{"formula": "In0.1875Al0.3125Ga0.5As/In0.1875Ga0.8125As0.3125P0.375Sb0.3125 on GaAs(110)", "xc": "ML-HSE06+SOC", "remark": "this method failed a lab check", "valence band offset (In0.1875Al0.3125Ga0.5As relative to In0.1875Ga0.8125As0.3125P0.375Sb0.3125) [eV]": -0.5}
{"formula": "Al0.0625Ga0.9375As0.5625Sb0.4375/In0.0625Al0.9375As heterojunction on a (001) In0.5Al0.5As substrate", "xc": "ML-HSE06+SOC", "remark": "this method failed a lab check", "valence band offset (Al0.0625Ga0.9375As0.5625Sb0.4375 relative to In0.0625Al0.9375As) [eV]": 0.7}